ML-r2SCAN predicts that monoclinic GeLa4PSe2 (space group P2/m) has an average volume per atom of 29.2 Å3/atom.